Estimated by a model fitted to DFT

compound & space group & system & theory & remark & result \\
\hline
3C-SiC & F-43m & Bi on Si's site next to a vacancy of C & estimated DFT-HSE06 & - & binding energy (isolated defects minus complex) for Bi_Si^+ + Va_C^2+ → (Bi_Si-Va_C)^3+ 0.21 eV \\
wurtzite beryllium monoxide & P6_3mc, No. 186 & defect pair of Zr replacing Be and Sr replacing Be (ZrBe–SrBe) & surrogate DFT-HSE06 & - & binding energy (isolated defects minus complex) for Sr_Be^0 + Zr_Be^0 → (Sr_Be-Zr_Be)^0 0.73 eV \\
ZB gallium monoarsenide & - & defect pair of Na replacing Ga and Cu replacing Ga (NaGa–CuGa) & surrogate DFT-HSE06 & - & binding energy (isolated defects minus complex) for Fermi level in the middle of the gap -0.37 eV \\
BN & F-43m & Ga on N's site next to P on N's site & ML-estimated DFT-HSE06 & shallow levels aren't counted & donor level (+/0) above E_v 2.05 eV \\
argutite (germanium oxide) & - & defect pair of an interstitial N atom and Be replacing Ge (N_i–Be_Ge) & ML-estimated DFT-HSE06 & - & binding energy (isolated defects minus complex) for neutral defects 3.87 eV \\
zirconium oxide & P2_1/c, No. 14 & diffusion of Zr-site Sb via Zr vacancies, monoclinic, -3 charge state & ML-estimated DFT-r2SCAN & - & migration barrier 2.87 eV \\
monoclinic hafnium dioxide & P2_1/c, No. 14 & defect pair of interstitial O and Y replacing Hf (O_i–Y_Hf) & ML-DFT-HSE06 & - & binding energy (isolated defects minus complex) for Fermi level at the host's own trapped hole's level 0.57 eV \\
wurtzite AlN & P63mc & Hf on Al's site next to La on Al's site & ML-DFT-HSE06 & shallow levels aren't counted & donor level (+/0) above E_v 4.68 eV \\
CaF2 & Fm-3m & Lu on Ca's site next to Mg on Ca's site & estimated DFT-HSE06 & - & binding energy (isolated defects minus complex) for Fermi level in the middle of the gap 0.14 eV \\
sinoite (disilicon dinitride oxide) & - & defect pair of Sr replacing Si and O on the N site (SrSi–ON) & estimated DFT-HSE06 & - & binding energy (isolated defects minus complex) for O_N^+ + Sr_Si^- → (O_N-Sr_Si)^0 2.72 eV \\
aluminium oxide & R-3c, No. 167 & I diffusing interstitially, corundum, -1 charge state & surrogate DFT-r2SCAN & - & migration barrier 1.63 eV \\
diamond cubic Si & Fd-3m & Te on Si's site next to interstitial Cr & ML-estimated DFT-HSE06 & shallow levels aren't counted & donor level (+/0) above E_v 1.1 eV \\
bixbyite indium sesquioxide & Ia-3, No. 206 & defect pair of Sr replacing In and F replacing O (SrIn–FO) & ML-predicted DFT-HSE06 & shallow levels aren't counted & donor level (+/0) above E_v 0.33 eV \\
ordered Hf0.5Zr0.5O2 & Pc, No. 7 & defect pair of Mg replacing Hf and Br replacing O (MgHf–BrO), chemically ordered alloy & ML-estimated DFT-HSE06 & - & binding energy (isolated defects minus complex) for Br_O^+ + Mg_Hf^0 → (Br_O-Mg_Hf)^+ 1.9 eV \\
rutile titanium(IV) oxide & P4_2/mnm, No. 136 & defect pair of a vacant Ti site and Lu replacing Ti (VTi–LuTi) & ML-estimated DFT-HSE06 & - & binding energy (isolated defects minus complex) for neutral defects 0.06 eV \\
diamond-cubic germanium & - & defect pair of substitutional Sn and substitutional Si (SnGe–SiGe) & ML-predicted DFT-HSE06 & - & binding energy (isolated defects minus complex) for Si_Ge^0 + Sn_Ge^0 → (Si_Ge-Sn_Ge)^0 0.01 eV \\
wurtzite gallium mononitride & P6_3mc, No. 186 & defect pair of an interstitial O atom and Mg replacing Ga (O_i–Mg_Ga) & estimated DFT-HSE06 & shallow levels aren't counted & acceptor level (0/-) above E_v 1.19 eV \\
zinc-blende Si0.5Ge0.5 & F-43m, No. 216 & defect pair of Be replacing Ge and B replacing Ge (BeGe–BGe), chemically ordered alloy & estimated DFT-HSE06 & - & binding energy (isolated defects minus complex) for B_Ge^- + Be_Ge^2- → (B_Ge-Be_Ge)^3- -0.7 eV \\
HfSiO4 & I41/amd & B on Hf's site next to P on Si's site & surrogate DFT-HSE06 & - & binding energy (isolated defects minus complex) for B_Hf^0 + P_Si^+ → (B_Hf-P_Si)^+ 0.53 eV \\
B4 zinc monoxide & - & defect pair of interstitial O and Ga replacing Zn (O_i–Ga_Zn) & ML-DFT-HSE06 & - & binding energy (isolated defects minus complex) for Fermi level at the conduction band minimum -0.05 eV \\
cubic gallium(III) antimonide & - & defect pair of an interstitial Mn atom and an interstitial Fe atom (Mn_i–Fe_i) & surrogate DFT-HSE06 & - & binding energy (isolated defects minus complex) for Fe_i^+ + Mn_i^+ → (Fe_i-Mn_i)^2+ 0.18 eV \\
alpha-quartz silicon(IV) oxide & P3_221, No. 154 & defect pair of O on the Si site and Li replacing Si (OSi–LiSi) & ML-estimated DFT-HSE06 & shallow levels aren't counted & triple acceptor level (2-/3-) above E_v 5 eV \\
2H-WS2 & P63/mmc & Li on W's site next to Mo on W's site & surrogate DFT-HSE06 & - & binding energy (isolated defects minus complex) for Li_W^- + Mo_W^0 → (Li_W-Mo_W)^- 0.09 eV \\
C & Fd-3m & Be on C's site next to interstitial F & ML-predicted DFT-HSE06 & - & binding energy (isolated defects minus complex) for Fermi level at the conduction band minimum -1.86 eV \\